All values below are estimates from a machine-learned model of what the named method would give, not calculations or measurements. Some random noise has been added.

The segregation energy (minimum dopant energy over interface sites minus its energy within the semiconductor) that estimated r2SCAN assigns to the Ti2Ga3/Si(111) heterointerface hosting an extra F atom between lattice sites (remark: an idealized interface) is about -1.23 eV.
The estimated r2SCAN prediction for the interfacial segregation energy of the Y2Au/Si(001) heterointerface hosting the Pd interstitial (remark: an idealized interface) is -2.1 eV.
Density functional theory with estimated r2SCAN puts the dopant segregation energy for Pd at an interstitial site at the interface between TaSi2 and SiGe(110) (remark: an idealized interface) at about -1.6 eV.
Estimated minimum segregation energy (interface minus semiconductor interior, at the most favourable site) for vanadium at an interstitial site at the buried interface of Ti (hcp)-covered Si(110) (remark: an idealized interface) (estimated r2SCAN): -3.5 eV.
